Estimated by a model fitted to DFT

Task: estimate the estimated HSE06 result for P replacing an O atom beside La in place of one Al atom in α-Al2O3.
Answer: binding energy (positive if they attract) (La_Al(0) + P_O(+5) → La_Al–P_O(+5)) 2.2 eV